These calculated values have been blurred a little, so none is exact.

For As substituting for Si in plane 4 (site 6, 4 Si neighbors) at the a-Ti$_{0.50}$Si$_{0.50}$/Si interface, wide sample 6, the segregation energy relative to the bulk at the approximate HSE06 + SOC level of theory is about -0.8 eV.
In this work, the segregation energy relative to the bulk for boron replacing silicon at site 3 (surrounded by 2 Ni and 3 Si) in atomic plane 1 of sample 4 of an amorphous Ni$_{0.50}$Si$_{0.50}$ contact on silicon at the approximate HSE06 + SOC level is 0.15 eV.
In this work, the segregation energy relative to the bulk for Si$_{0.5}$Ge$_{0.5}$ contacted by amorphous Ti$_{0.33}$(Si,Ge)0.67 (sample 3) with As in place of Ge at site 3 of plane 2 (neighboring atoms: 1 Ge, 3 Si) at the approximate r2SCAN (VASP, relaxed, k points: 4) level is -0.85 eV.
For B_Si at the a-Ti$_{0.50}$Si$_{0.50}$/Si contact (plane 4, site 2, 4 Si neighbours, sample 26), the approximate HSE06 + SOC segregation energy relative to the bulk is -1.04 eV.
In the case of Si$_{0.5}$Ge$_{0.5}$ contacted by amorphous Ti$_{0.33}$(Si,Ge)0.67 (sample 4) with Ga in place of Ge at site 2 of plane 2 (neighboring atoms: 1 Ge, 3 Si), the segregation energy relative to the bulk from approximate r2SCAN (VASP, relaxed) is about -0.69 eV.
Our approximate r2SCAN (VASP, relaxed) estimate of the segregation energy relative to the bulk for substitutional S on Ge site 1 (3 Ti, 1 Ge and 3 Si neighbors) in the amorphous Ti$_{0.50}$(Si,Ge)0.50 contact film on Si$_{0.5}$Ge$_{0.5}$ (sample 21) is -2.3 eV.
Estimated segregation energy relative to the bulk for sample 11 of the Si$_{0.5}$Ge$_{0.5}$/amorphous Ti$_{0.50}$(Si,Ge)0.50 junction with P in place of Si at film site 1 (neighboring atoms: 2 Ge and 2 Si) (approximate r2SCAN (VASP, relaxed)): about -1.19 eV.
Here the segregation energy relative to the bulk for Sn for Si in plane 2 (site 1, with 2 Ge and 2 Si as neighbours) at a contact of amorphous Ti0.50(Si,Ge)0.50 on Si0.5Ge0.5, sample 9 is given by approximate r2SCAN (Ansatz, on VASP's structure, spin orbit: False) as 0.32 eV.
